yttrium boride YB [Pnma] | ML-r2SCAN meta-GGA | absorption of a small sphere in water (400 to 700 nm) 23 μm²/μm³
barium palladium silver antimonide Ba$_{2}$Pd$_{6}$AgSb [C2/m] | ML-r2SCAN meta-GGA | absorption of a small sphere in water (400 to 700 nm) 19 μm²/μm³